According to ML-r2SCAN+rVV10 with HSE06 band edges, hexagonal TaB2(10-12) on monoclinic GdTaO4(001) (remark: this method failed a lab check; 4f levels left out) has a ΦBn of 1.29 eV.
At the ML-r2SCAN+rVV10 with HSE06 band edges level, cubic ZrC(100) on hexagonal Si3N4(10-10) (remark: this method failed a lab check) shows a ΦBn of 3.87 eV.
At the ML-r2SCAN+rVV10 with HSE06 band edges level, Cmcm ZrSi2(010) on I4/mmm BaO2(110) (remark: this method failed a lab check) shows a ΦBn of 0.94 eV.
At the ML-r2SCAN+rVV10 with HSE06 band edges level, cubic HoAs(100) on tetragonal MnF2(100) (remark: this method failed a lab check; 4f levels left out) shows a ΦBn of 1.91 eV.
According to ML-r2SCAN+rVV10 with HSE06 band edges, tetragonal Ti4O5(101) on tetragonal La2O2Te(103) (remark: this method failed a lab check) has a ΦBn of 0.66 eV.
According to ML-r2SCAN+rVV10 with HSE06 band edges, orthorhombic HfTe5(010) on cubic NbFeSb(110) (remark: this method failed a lab check) has a ΦBn of 0.60 eV.
According to ML-r2SCAN+rVV10 with HSE06 band edges, P63/mmc Tm(10-10) on I41/amd ScVO4(101) (remark: this method failed a lab check; 4f levels left out) has a ΦBn of 0.25 eV.
At the ML-r2SCAN+rVV10 with HSE06 band edges level, P4/mmm Sr2Nb5O9(001) on Pnma YScO3(001) (remark: this method failed a lab check) shows a ΦBn of 2.82 eV.